Surrogate-model predictions

cubic Mg2Si(110) with a B2 HoHg(110) overlayer was studied in estimated r2SCAN+rVV10 (remark: this method failed a lab check: work of separation), where its work of separation equals 1.79 J/m².
Within estimated r2SCAN+rVV10, hexagonal NbN(10-10) with a cubic CoAl(111) overlayer is found to have a work of separation of 3.3 J/m².
orthorhombic CoGe2(111) with a CuAu-I-type MnPt(001) overlayer was studied in estimated r2SCAN+rVV10, where its work of separation equals 3.46 J/m².
Within estimated r2SCAN+rVV10, half-Heusler ZrCoBi(100) with a tetragonal RbN3(001) overlayer is found to have a work of separation of 0.9 J/m².